Estimates for ideal, clean interfaces

We ran estimated r2SCAN+rVV10 on a NbGe2(10-10) [P6_222]/MgCu2(100) [Fd-3m] junction and found that its work of separation is 2.66 J/m².
We ran estimated r2SCAN+rVV10 on a Cr(110) [Im-3m]/Nb4N5(100) [I4/m] junction and found that its work of separation is 3.35 J/m².
When a K3AuO(100) [Pm-3m]/SrMoO4(112) [I4_1/a] junction is calculated with estimated r2SCAN+rVV10, the work of separation is 0.52 J/m².
When La(001)/scheelite-structured BaWO4(101) is calculated with estimated r2SCAN+rVV10 (remark: this method failed a lab check: a work of adhesion's change between two substrates), the work of separation is 0.8 J/m².
When a FePt(100) [P4/mmm]/LaZn5(0001) [P6/mmm] junction is calculated with estimated r2SCAN+rVV10, the work of separation is 3.38 J/m².
We ran estimated r2SCAN+rVV10 on an YGa2(10-11) [P6/mmm]/SrZn2P2(0001) [P-3m1] junction (remark: this method failed a lab check: work of separation) and found that its work of separation is 1.33 J/m².
When a HfB12(111) [Fm-3m]/LuS(100) [Fm-3m] junction is calculated with estimated r2SCAN+rVV10, the work of separation is 3.58 J/m².
When I-42d CuInSe2(101) on I4/mcm TlSe(100) is calculated with estimated r2SCAN+rVV10, the work of separation is 0.48 J/m².
We ran estimated r2SCAN+rVV10 on RuAl(110)/Si-terminated FeSi-structured CoSi(111) (remark: this method has passed no lab check, and failed one on pairs that react) and found that its work of separation is 3.97 J/m².
When a Ta(110) [Im-3m]/NbAs2(001) [C2/m] junction is calculated with estimated r2SCAN+rVV10, the work of separation is 4.21 J/m².
We ran estimated r2SCAN+rVV10 on Fm-3m YH2(111) on Fm-3m ZrC(100) and found that its work of separation is 2.04 J/m².
When a WB2(0001) [P6_3/mmc]/Si3N4(0001) [P6_3/m] junction is calculated with estimated r2SCAN+rVV10 (remark: this method failed a lab check: work of separation), the work of separation is 3.79 J/m².
We ran estimated r2SCAN+rVV10 on a TlCl(100) [Pm-3m]/HfZrO4(001) [P-1] [baddeleyite (001)] junction and found that its work of separation is 0.35 J/m².
We ran estimated r2SCAN+rVV10 on a Ti3AlC(100) [Pm-3m]/Co3O4(100) [Fd-3m] junction (remark: this method failed a lab check: work of separation) and found that its work of separation is 6.89 J/m².
We ran estimated r2SCAN+rVV10 on a NdMg2(110) [Fd-3m]/CsPbBr3(110) [Pm-3m] junction (remark: this method failed a lab check: work of separation) and found that its work of separation is 1.38 J/m².
We ran estimated r2SCAN+rVV10 on Cmcm NbB(111) on Pm-3m ErMg(111) and found that its work of separation is 3.24 J/m².